HfNb4Ir5 (P4/mmm) by ML-r2SCAN meta-GGA → reflectance (550 nm) 55 %
Mg3AlAs3 (Pnma) by ML-r2SCAN with spin–orbit coupling → valence spin splitting 0.0 meV
Cu2GeTe3 (P41212) by ML-r2SCAN+rVV10 and r2SCAN → mean longitudinal polar phonon 21 meV
Tm2V3W (R-3m) by ML-r2SCAN meta-GGA → lowest plasmon 13 eV
BS2 (boron disulfide) (P21/c), point defect F_S, growth conditions giving the lowest defect formation energy by ML-r2SCAN+rVV10 with HSE06 band edges (remark: further charges may be stable) → formation energy with Fermi level at valence band top (charge 0) 1.7 eV
Li2PbGeS3 (R3m) by ML-r2SCAN meta-GGA → predicted gap slope with log volume 1.8 eV
Rb2AgBiCl6 (rubidium silver bismuth chloride) (Fm-3m) by ML-r2SCAN with spin–orbit coupling → valence spin splitting coefficient α 0.000 eV Å
Be2Cu6SiHg2Pd (Fmmm) by ML-r2SCAN meta-GGA → interband ε2 (5 eV) 6.3
Y2AlCrO6 (R3) by ML-r2SCAN+U and HSE06 → largest longitudinal g 70 mV m/N
Y2Hf2H4WO11F2 (P-1) by ML-r2SCAN+rVV10 → cohesive energy 6.2 eV/atom
tetragonal ZnF2(110)/tetragonal TeO2(101) stack by ML-r2SCAN+rVV10 with HSE06 band edges → conduction offset (film less substrate) -0.1 eV
Ba3Fe15Co2Rh3 (P3m1) by ML-r2SCAN meta-GGA → largest atomic moment 3.1 μB